Estimated by a model fitted to DFT

{"formula": "monoclinic ZrO₂", "case": "complex formed by chlorine in an interstitial position and a substitutional lithium impurity at the zirconium site", "xc": "estimated HSE06", "remark": "shallow levels aren't counted", "(3−/2−) defect level above the top of the valence band [eV]": 3.25}
{"formula": "alpha-quartz GeO₂", "case": "complex formed by a substitutional niobium impurity at the germanium site and a substitutional hafnium impurity at the germanium site", "xc": "ML-HSE06", "binding energy (neutral defects, > 0 is attractive) [eV]": 0.27}
{"formula": "4H-SiC", "sg": "P6₃mc", "case": "complex formed by a substitutional oxygen impurity at the carbon site and a substitutional fluorine impurity at the silicon site", "xc": "ML-estimated HSE06", "binding energy (F_Si⁰ + O_C¹⁺ → (F_Si-O_C)¹⁺, > 0 is attractive) [eV]": 4}
{"formula": "CdTe", "case": "complex formed by a substitutional hafnium impurity at the cadmium site and a substitutional aluminum impurity at the cadmium site", "xc": "ML-HSE06", "binding energy (EF at midgap, > 0 is attractive) [eV]": -0.46}
{"formula": "Ge", "case": "manganese interstitial migration, singly positive", "xc": "estimated HSE06", "migration barrier [eV]": 0.37}
{"formula": "hexagonal La2O3", "sg": "P-3m1", "case": "Mg on La's site next to interstitial Cl", "xc": "estimated HSE06", "remark": "shallow levels aren't counted", "acceptor ionization energy (1−/0) [eV]": 2.7}
{"formula": "ZrHfO₄", "sg": "Pc", "case": "complex formed by nitrogen in an interstitial position and a substitutional zinc impurity at the zirconium site, ordered alloy", "xc": "ML-estimated HSE06", "remark": "shallow levels aren't counted", "(1+/3+) defect level above the top of the valence band [eV]": 1.3}
{"formula": "wurtzite ZnO", "sg": "P63mc", "case": "Ba on Zn's site next to F on O's site", "xc": "ML-estimated HSE06", "binding energy (Ba_Zn⁰ + F_O¹⁺ → (Ba_Zn-F_O)¹⁺, > 0 is attractive) [eV]": 0.37}